## TiGaMoRhO8 (P21)
ML-r2SCAN results
conduction-band effective mass: 1.66 mₑ

## Lu3TaO7 (lutetium tantalum oxide) (No. 62)
ML-r2SCAN results
electronic dielectric constant: 4.37

## Cs2Cd8Te8Se5 (No. 105)
ML-r²SCAN and r²SCAN+rVV10 results
static εr: 11.7

## Be3Al2Si4 (C2/m)
ML-r2SCAN results
incompressibility: 91 GPa

## SeH6BaN2O10Re2 (No. 2)
ML-r²SCAN+rVV10 results
conduction-band effective mass: 12.2 mₑ

## MgZn7O8 (magnesium zinc oxide) (No. 8), Ir-for-Mg substitution (IrMg)
ML-r²SCAN with HSE06 band edges results
remark: further charges may be stable
E(0/1-) - E_VBM: 3.08 eV

## SrMoAsO6 (No. 149)
ML-r²SCAN+U results
ΔHf: -2.16 eV per atom

## Al11O15N (No. 1), F-for-O substitution (FO), defect formation energy minimized over growth conditions
ML-r²SCAN with HSE06 band edges results
remark: further charges may be stable
ΔHf (EF = E_VBM + Eg/2): -0.14 eV

## RaZn5HgO7 (radium zinc mercury oxide) (No. 2)
ML-HSE06 results
estimated E_gap: 2.24 eV

## intermetallic YTh2Mn5Ir4 (310) surface (No. 12)
ML-RPBE results
DFT-RPBE adsorption energy E_ads of N: -1.44 eV

## intermetallic SrPd4Al (No. 123)
ML-r2SCAN results
ħω_p: 4.72 eV

## K2MgCl3F (No. 71)
ML-r2SCAN results
incompressibility: 29.7 GPa

## WIr3Au2 (C2/m)
ML-r2SCAN results
elastic shear modulus: 88 GPa

## CaSnO3/Ca0.5Pb0.5SnO3 on YInO3(001)
an ML model of a dielectric-dependent hybrid + SOC results
remark: this method failed a lab check
ΔEc (Ca0.5Pb0.5SnO3 relative to CaSnO3): 0.08 eV

## intermetallic Ta5Mo4Os (11-23) surface (No. 166)
ML-r2SCAN results
workfunction: 4.10 eV

## intermetallic PtInSn (No. 109), neutral Sn vacancy (VSn), tin chemical potential at its upper limit
ML-r²SCAN+rVV10 results
defect formation energy: 1.69 eV